Properties predicted by machine learning.

GaMo4S8 in F-43m, (221) surface | ML-RPBE | adsorption energy of O by RPBE 0.72 eV